Provenance: each value below was estimated by a machine-learned model emulating the named method, and none was calculated or measured. Some random noise has been added.

Within the ML-estimated r2SCAN+rVV10 approximation, the interfacial work of separation for Mg(0001) on rhombohedral MoB2-type MoB$_{2}$(10$\bar{1}$4) with 0.85 ML of O between them (remark: this method has passed no lab check, and failed one on pairs that react) takes the value 1.2 J/m^2.
For a layer of Al(001) on a substrate of cubic perovskite-type SrVO$_{3}$(110) with N at 9.7 atoms per nm² sandwiched between them (remark: this method has passed no lab check, and failed one on pairs that react), the ML-estimated r2SCAN+rVV10 film-substrate work of separation (including relaxation, with the impurity remaining on the surface where it is more stable) is 2.0 J/m^2.
For the relaxed separation work of the interface between Ag(111) and Fe2P-type Pd$_{2}$Si(11$\bar{2}$1) containing 6.6 atoms/nm² of Si (remark: not checked against measurements), ML-estimated r2SCAN meta-GGA yields 1.45 J/m^2.
For a system consisting of the W(110)/B-type pentoxide-type Nb$_{2}$O$_{5}$(111) stack with 7.9e14 atoms/cm² of F between the layers (remark: this method failed a lab check: a work of adhesion's change between two substrates), the ML-estimated r2SCAN+rVV10 work of separation is 1.0 J/m^2.
ML-estimated r2SCAN meta-GGA | O at an interstitial site at an interface site in the a-Y$_{0.8}$Al$_{0.2}$O$_{1.5}$/Si(100) stack (remark: an idealized interface; a learned potential made the glass) | minimum segregation energy (interface minus semiconductor interior, at the most favourable site) | about -1.5 eV
Note on Ru on Al's site next to Si on La's site in rhombohedral LaAlO3 (R-3c): Eb for neutral defects (> 0 is attractive) with ML-estimated HSE06 hybrid DFT is 0.6 eV.
The value we adopt for the ML-estimated r2SCAN meta-GGA segregation energy of N at a site normally held by Ge at an interface site in the Mo$_{3}$Si/Ge(110) stack (remark: an idealized interface) is about -2.6 eV.
The ML-estimated r2SCAN meta-GGA result for the interfacial dopant segregation energy of a single Be atom replacing Ge at the Ni$_{3}$Ge/Ge(100) interface (remark: an idealized interface) is -1.09 eV.
Next is the nickel–cobalt complex (Ni$_\text{i}$–Co$_\text{i}$) in diamond cubic Si, where ML-estimated HSE06 hybrid DFT puts the E$_{bind}$ (neutral pair from neutral constituents, energy released on pairing) at 0.97 eV.
Q: What is the ML-estimated HSE06 hybrid DFT interstitial-to-cluster binding energy for an extra Mo atom between lattice sites added to a vacancy whose nearest neighbours include one Zn in silicon-I (remark: all defects neutral)? A: 2.8 eV.
The value we adopt for the ML-estimated r2SCAN meta-GGA bulk-to-interface segregation energy of Sn substituting for Si at the interface between a-AlO$_{1.29}$N$_{0.14}$ and Si(100) (remark: an idealized interface; a learned potential made the glass) is -0.2 eV.
For reference, the ML-estimated r2SCAN meta-GGA solute segregation energy (energy with the dopant at its preferred interface site less that with it in the semiconductor) for a substitutional In atom placed at the YGe-on-Si(111) interface (remark: an idealized interface) is about -1.5 eV.
For a system consisting of an interface holding H at an areal density of 6.9 nm^-2 between Ga(010) and B-type pentoxide-type Nb$_{2}$O$_{5}$(111) (remark: this method failed a lab check: a work of adhesion's change between two substrates), the ML-estimated r2SCAN+rVV10 work of separation is 0.42 J/m^2.
We report the ML-estimated r2SCAN meta-GGA interfacial dopant segregation energy for an extra Cu atom between lattice sites at the interface that Si(111) forms with Pt$_{2}$Ga$_{3}$ (relaxed from COD 7221119) (remark: an idealized interface) as -1.0 eV.
Estimated binding energy Eb (neutral defects, > 0 is attractive) for a vacancy of Ga next to Re on Ga's site in β-Ga2O3 (C2/m) (ML-estimated HSE06 hybrid DFT): 3.1 eV.
We report the ML-estimated HSE06 hybrid DFT binding energy of the complex (positive if bound) for neutral pair from neutral constituents for Si_O-S_i in θ-Al2O3 as 2.7 eV.
